To the reader: each result here is what a machine-learned model estimates the named functional would give, not a calculation or measurement. Some random noise has been added.

If ML-predicted HSE06 is used for interstitial Fe directly beside the Sb_As substitutional defect in InGaAs2, the resulting defect binding energy (pair and separate parts all uncharged, positive means bound) is 0.5 eV.
Using ML-predicted HSE06, we find that the neutral complex binding energy for one Cr atom in an interstitial position and an interstitial Ti atom side by side in HfZrO4 (Pc) is 1.12 eV.
Result for a single La atom replacing In adjacent to Sr at a site normally held by In in InGaZnO4 (P2/m), ML-predicted HSE06 level, pair stabilization energy (energy saved by combining two neutral defects into a neutral complex): 0.1 eV.
As for the Te-on-S substitution next to an extra Nb atom on the monolayer in monolayer MoS2, the binding energy (energy released when two neutral defects form a neutral pair) with ML-predicted HSE06 comes out at -0.6 eV.
For reference, the ML-predicted HSE06 neutral-state binding energy for the Nb_Zr substitutional defect and a single Br atom replacing O in adjacent positions in the zircon, ZrSiO4 lattice is 1.0 eV.
For reference, the ML-predicted HSE06 binding energy (separated minus paired, all defects neutral) for a single Ta interstitial next to one Pt atom in an interstitial position in bulk hexagonal BN is 2.04 eV.
At the ML-predicted HSE06 level, the pair binding energy for the first-neighbour pair formed by Na on the Sn sublattice and interstitial H in litharge-type SnO (remark: all defects neutral) is 0.8 eV.
For reference, the ML-predicted HSE06 defect-pair binding energy (all species neutral, positive for attraction) for an interstitial Mn atom paired with an extra Mn atom between lattice sites at nearest-neighbour distance in GeO2 (P42/mnm) is about 0.5 eV.
Applied to Ta at an interstitial site next to an extra Cr atom between lattice sites in HfO2 (Pca21), ML-predicted HSE06 gives the neutral-state binding energy as about 1.3 eV.
ML-predicted HSE06 puts the pair dissociation energy (energy needed to split the neutral pair into isolated neutral defects) for LaAlO3 with Mg occupying one La site sitting right next to an interstitial Cr atom at 5.8 eV.
The ML-predicted HSE06 data give the binding energy (cost of moving the two defects far apart, all species neutral) for a defect pair in BAs with the Li_i defect next to a single Au interstitial as 1.6 eV.
With the ML-predicted HSE06 functional, the binding energy (drop in energy from two distant neutral defects to one neutral pair) for the 1NN complex of a single F atom replacing O with substitutional H on the O site in HfO2 (Pca21) works out to 2.81 eV.
What does ML-predicted HSE06 give for the binding energy (cost of moving the two defects far apart, all species neutral) of N at a site normally held by O immediately neighbouring the Al_i defect in bixbyite In2O3? 3.43 eV.
ML-predicted HSE06 predicts the pairwise binding energy for a complex of the Cu_i defect and the Ru_i defect at nearest-neighbour separation in zinc-blende ZnS (remark: all defects neutral) to be about 0.40 eV.
The entry for the Pt_i defect paired with the N interstitial at nearest-neighbour distance in BeO (P63mc) (remark: all defects neutral) records the ML-predicted HSE06 pair binding energy as 6.8 eV.
